{"formula": "strontium vanadate fluorapatite (SVAP)", "xc": "ML-r2SCAN meta-GGA", "ε_ion": 6.8}